PbLu/a-ZrO$_{2}$ interface | ML-DFT-r2SCAN (remark: a learned potential made the glass) | unrelaxed work of separation: 2.8 J/m²
stack with a mixed oxide of niobium (75%) and gadolinium (25%) between amorphous SiO$_{2}$ and amorphous HfO$_{2}$ | ML-DFT-r2SCAN (remark: a learned potential made the glass; this method failed a lab check; the HfO2 is largely crystalline) | ΔVt: -0.19 V
non-crystalline Se-Si-Ga (21 at.% Si and 16 at.% Ga, balance Se) | an ML model of a learned potential | density ρ: 3.7 g/cm³
Bi$_{2}$(SeO$_{3}$)$_{3}$ in P2$_{1}$/c | ML-DFT-r2SCAN | electronic contribution to the dielectric constant from r2SCAN: 4.2
Cu3Se2 on ZnTe(001) | ML-DFT-r2SCAN | specific interfacial energy: 0.3 J/m²
W$_{3}$Si$_{2}$O$_{13}$ in P31m | ML-r²SCAN+U | B$_{0}$: 68 GPa
ReCoOs$_{2}$ in Pmmn | ML-DFT-r2SCAN | plasma frequency: 4.2 eV
Tl (0001)/orthorhombic perovskite-structured SrHfO$_{3}$ (001) | ML-r²SCAN+rVV10 (remark: this method failed a lab check) | ideal work of separation (W$_{sep}$): 0.6 J/m²
non-crystalline TiZrSiON (29.6 at.% Ti, 4.6 at.% Zr, 4.2 at.% Si, 30.8 at.% O and 30.8 at.% N) | ML-DFT-r2SCAN (remark: a learned potential made the glass) | ε(0): 31
Cu (111)/SiO$_{2}$ (100) (rutile type) | ML-r²SCAN+rVV10 (remark: this method failed a lab check) | ideal work of separation (W$_{sep}$): 0.4 J/m²
BaH$_{2}$ in Fm$\bar{3}$m | ML-DFT-HSE06 | predicted energy band gap: 2.8 eV
CaCu$_{3}$P$_{2}$ in R$\bar{3}$m | ML-DFT-HSE06 | predicted energy band gap: 0.0 eV
SrPt$_{2}$Bi$_{2}$ in P4/nmm, (102) surface plane | ML-DFT-r2SCAN | work function Φ: 3.8 eV
non-crystalline niobium titanium tantalum yttrium oxide (Ti/(Nb+Ti+Ta+Y) = 0.16, Ta/(Nb+Ti+Ta+Y) = 0.07, Y/(Nb+Ti+Ta+Y) = 0.04) | ML-r²SCAN+rVV10 (remark: a learned potential made the glass) | elastic modulus: 76 GPa
α-BaCaAlF$_{7}$, at 300 K | ML-DFT-r2SCAN | lattice thermal conductivity κ$_{l}$ in the absence of isotopic disorder: 1.4 W/m-K
Cr2Be3Si in R-3m | ML-DFT-r2SCAN | shear modulus of elasticity: 152 GPa